formula, symmetry, system, method, remark, "E_f(q = -1, E_F = E_VBM) [eV]"
AgRb2S4Ta, Fddd, "Ag antisite on the Ta site, in the growth that favours it most", ML-r2SCAN+rVV10 with HSE06 band edges, further charges may be stable, 3.78
PbPoS3, R3c, "Po on Pb's site, in the growth that favours it most", ML-r2SCAN+rVV10 with HSE06 band edges, further charges may be stable, 1.72
CdInPS, R3m, "O-for-P substitution, in the growth that favours it most", ML-r2SCAN+rVV10 with HSE06 band edges, further charges may be stable, 3.64
Al7InN8, Cm, "H interstitial defect, in the growth that favours it most", ML-r2SCAN with HSE06 band edges, further charges may be stable, 5.88
Ag2Ga2Te3S, C2, "N on Te's site, in the growth that favours it most", ML-r2SCAN with HSE06 band edges, further charges may be stable, 3.22
Mg3Sb2, P-3m1, "Li on Mg's site, in the growth that favours it most", ML-r2SCAN+rVV10 with HSE06 band edges, further charges may be stable, 0.36
AgLa4Li3O4S2Se2, C2, "Br-for-Se substitution, in the growth that favours it most", ML-r2SCAN with HSE06 band edges, further charges may be stable, 4.64
BFN2Sr2, Pnma, "vacant B site, in the growth that favours it most", ML-r2SCAN with HSE06 band edges, further charges may be stable, 4.68